formula & functional & remark & Young's modulus [GPa] \\
\hline
glassy cobalt-iron-selenium (41 at.% Co, 41 at.% Fe and 18 at.% Se) & ML-r²SCAN & a learned potential made the glass; the modulus is about 15% above a fully relaxed glass's & 107 \\
amorphous Si59Y23Fe18 oxynitride with 5% N & ML-r2SCAN+rVV10 & a learned potential made the glass & 85 \\
amorphous Hf61Ga39 oxide & ML-r2SCAN+rVV10 & a learned potential made the glass & 135 \\
glassy Al$_{26.3}$Mg$_{13.9}$Ba$_{9.4}$O$_{25.1}$N$_{25.1}$ & ML-r2SCAN+rVV10 & a learned potential made the glass & 112 \\
amorphous Hf81Ca19 oxide & ML-r2SCAN+rVV10 & a learned potential made the glass & 132 \\
glassy Si$_{31.2}$Al$_{6.4}$O$_{43}$N$_{19.3}$ & ML-r2SCAN+rVV10 & a learned potential made the glass & 129 \\
amorphous Ge11Sb5Te84 & ML-r2SCAN+rVV10 & a learned potential made the glass & 20 \\
amorphous P48Sb10Se42 & ML-r2SCAN+rVV10 & a learned potential made the glass & 19 \\
amorphous As33Ga8Se42Te17 & ML-r2SCAN+rVV10 & a learned potential made the glass & 19 \\
glassy germanium-silicon-arsenic-selenium (9 at.% Ge, 29 at.% Si, 6 at.% As and 56 at.% Se) & ML-r2SCAN+rVV10 & a learned potential made the glass & 19 \\
melt-quenched amorphous iridium-iron-zirconium-phosphorus (31 at.% Ir, 26 at.% Fe, 19 at.% Zr and 24 at.% P) & ML-r²SCAN & a learned potential made the glass; the modulus is about 15% above a fully relaxed glass's & 141 \\
glassy germanium-tellurium-selenium (22 at.% Ge, 37 at.% Te and 41 at.% Se) & ML-r2SCAN+rVV10 & a learned potential made the glass & 17 \\
glassy Al$_{34.9}$Si$_{6.7}$O$_{43.8}$N$_{14.6}$ & ML-r2SCAN+rVV10 & a learned potential made the glass & 173 \\
glassy In$_{22.1}$Sn$_{13.1}$Sc$_{2.2}$O$_{62.6}$ & ML-r2SCAN+rVV10 & a learned potential made the glass & 116 \\
amorphous Mo90Pb10 oxide & ML-r2SCAN+rVV10 & a learned potential made the glass & 39 \\
glassy Hf$_{19.8}$Zr$_{10.8}$Mg$_{4.2}$O$_{65.3}$ & ML-r2SCAN+rVV10 & a learned potential made the glass & 144 \\